Neural-network predictions for possibly hypothetical materials (not first-principles results):

With an ML model of a dielectric-dependent hybrid with spin–orbit coupling, we obtain for LaSc0.75In0.25O3/BiAl0.25Y0.75O3 on CaZr0.75Ti0.25O3(001) (remark: this method failed a lab check) a valence band offset ΔEv (positive if lower in BiAl0.25Y0.75O3) of -1.02 eV.
Calculations on SrZr0.75Sn0.25O3/LaGa0.25Sc0.75O3 on BaSnO3(001) with an ML model of a dielectric-dependent hybrid with spin–orbit coupling (remark: this method failed a lab check) yield a valence band offset ΔEv (positive if lower in LaGa0.25Sc0.75O3) of -0.58 eV.
Calculations on a LaInO3/BaZrO3 heterostructure, coherently strained to (001)-oriented PrScO3 with an ML model of a dielectric-dependent hybrid with spin–orbit coupling (remark: this method failed a lab check) yield a valence band offset ΔEv (positive if lower in BaZrO3) of 0.59 eV.
Calculations on a Pb0.5Sr0.5HfO3/PbTi0.25Hf0.75O3 heterostructure, coherently strained to (001)-oriented YInO3 with an ML model of a dielectric-dependent hybrid with spin–orbit coupling (remark: this method failed a lab check) yield a valence band offset ΔEv (positive if lower in PbHf0.75Ti0.25O3) of -0.03 eV.
With an ML model of a dielectric-dependent hybrid with spin–orbit coupling, we obtain for a Pb0.5Sr0.5SnO3/Sr0.5Pb0.5Sn0.25Ti0.75O3 heterostructure, coherently strained to (001)-oriented Sr0.5Pb0.5SnO3 (remark: this method failed a lab check) a valence band offset ΔEv (positive if lower in Sr0.5Pb0.5Sn0.25Ti0.75O3) of -0.24 eV.
Calculations on BiGaO3/KTa0.5Sb0.5O3 on KNbO3(001) with an ML model of a dielectric-dependent hybrid with spin–orbit coupling (remark: this method failed a lab check) yield a valence band offset ΔEv (positive if lower in KTa0.5Sb0.5O3) of 1.20 eV.
With an ML model of a dielectric-dependent hybrid with spin–orbit coupling, we obtain for β-Al0.75Ga1.25O3/β-In0.25Ga1.75O3 on β-Al1.25In0.25Ga0.5O3(−201) (remark: this method failed a lab check) a valence band offset ΔEv (positive if lower in β-In0.25Ga1.75O3) of -0.29 eV.
Calculations on a β-Ga1.25Al0.75O3/β-Al1.25In0.25Ga0.5O3 heterostructure, coherently strained to (001)-oriented β-Al0.75In0.25GaO3 with an ML model of a dielectric-dependent hybrid with spin–orbit coupling (remark: this method failed a lab check) yield a valence band offset ΔEv (positive if lower in β-Al1.25In0.25Ga0.5O3) of 0.17 eV.
Calculations on a Bi0.5La0.5LuO3/Ca0.5Ba0.5TiO3 heterostructure, coherently strained to (001)-oriented Sr0.5Pb0.5Hf0.25Ti0.75O3 with an ML model of a dielectric-dependent hybrid with spin–orbit coupling (remark: this method failed a lab check) yield a valence band offset ΔEv (positive if lower in Ba0.5Ca0.5TiO3) of 0.95 eV.
Calculations on KTa0.75Sb0.25O3/KNbO3 on CaTiO3(001) with an ML model of a dielectric-dependent hybrid with spin–orbit coupling (remark: this method failed a lab check) yield a valence band offset ΔEv (positive if lower in KNbO3) of -0.43 eV.
With an ML model of a dielectric-dependent hybrid with spin–orbit coupling, we obtain for an YLu0.75Al0.25O3/SrTiO3 heterostructure, coherently strained to (001)-oriented Sr0.5Pb0.5Hf0.75Sn0.25O3 (remark: this method failed a lab check) a valence band offset ΔEv (positive if lower in SrTiO3) of -0.10 eV.
With an ML model of a dielectric-dependent hybrid with spin–orbit coupling, we obtain for a Na0.5K0.5TaO3/CaSnO3 heterostructure, coherently strained to (001)-oriented K0.5Ag0.5TaO3 (remark: this method failed a lab check) a valence band offset ΔEv (positive if lower in CaSnO3) of 0.59 eV.